{"formula": "SnTe2O4", "sg": "C2/c", "xc": "ML-HSE06", "electronic contribution to the dielectric constant": 5.09}
{"formula": "Li2YPd2", "sg": "P4/mmm", "case": "(101) surface", "xc": "ML-RPBE", "E_vac − EF [eV]": 3.02}
{"formula": "CdZnTe2(112) [zincblende (110)]/rhombohedral copper aluminum oxide (01-12) heterointerface", "xc": "ML-r2SCAN+rVV10 with HSE06 band edges", "VBM of CdZnTe2 relative to CuAlO2 [eV]": 0.96}
{"formula": "tetragonal Sn2Pd9Te", "sg": "P4/mmm, no. 123", "xc": "ML-r2SCAN", "estimated E_gap [eV]": 0.00}
{"formula": "monoclinic Be2KP3O10", "sg": "C2/c, no. 15", "xc": "ML-r2SCAN", "static dielectric constant": 5.25}
{"formula": "Y3Rh9Cd3Si2", "sg": "P-62m", "xc": "ML-r2SCAN", "plasma energy ħω_p [eV]": 3.11}
{"formula": "triclinic S16O33", "sg": "P1, no. 1", "xc": "ML-r2SCAN", "ε∞ (r2SCAN)": 2.84}
{"formula": "tetragonal Ge15CO32", "sg": "P-4m2, no. 115", "xc": "ML-r2SCAN+rVV10", "ΔEf [eV/atom]": -1.76}
{"formula": "orthorhombic Ga2Pt3Si4", "sg": "Imm2, no. 44", "xc": "ML-r2SCAN", "estimated E_gap [eV]": 0.00}
{"formula": "triclinic PbMgF4", "sg": "P1, no. 1", "xc": "ML-r2SCAN+U", "incompressibility [GPa]": 61}
{"formula": "amorphous Ta76La15Y9 oxide", "xc": "an ML model of a learned potential", "density [g/cm3]": 6.09}
{"formula": "monolayer germanium selenide on a nickel disilicide (111) electrode", "xc": "ML-r2SCAN+rVV10", "unrelaxed W_sep [J m⁻²]": 1.09}
{"formula": "triclinic PtSnTlS3", "sg": "P1, no. 1", "xc": "ML-HSE06", "electronic contribution to the dielectric constant": 9.9}
{"formula": "interface of YLuO3 with La0.5Y0.5Al0.25Sc0.75O3, strained to SrSnO3 (001)", "xc": "an ML model of a dielectric-dependent hybrid + SOC", "remark": "this method failed a lab check", "CBM of La0.5Y0.5Al0.25Sc0.75O3 relative to YLuO3 [eV]": -0.44}
{"formula": "(110)-oriented triclinic K3SiGe2N6 surface", "sg": "P1, no. 1", "xc": "ML-r2SCAN+rVV10", "ionization potential [eV]": 2.87}
{"formula": "SrCuCl6", "sg": "P-1", "xc": "ML-r2SCAN", "electron band mass [m_e]": 8.5}